Machine-learning estimates, not calculations

[estimated r2SCAN+rVV10] LaZn₅(112̄1) deposited on Si₂N₂O(110) (remark: this method failed a lab check: work of separation): interfacial work of separation = 2.17 J m⁻²
[estimated r2SCAN+rVV10] Al(100) deposited on MgTe₂(100) (remark: this method failed a lab check: work of separation): interfacial work of separation = 0.59 J m⁻²
[estimated r2SCAN+rVV10] CuS(0001) deposited on MoP(101̄1): interfacial work of separation = 2.24 J m⁻²
[estimated r2SCAN+rVV10] hexagonal Co(101̄0) deposited on monoclinic HfO₂(101̄) (remark: this method failed a lab check: work of separation): interfacial work of separation = 1.72 J m⁻²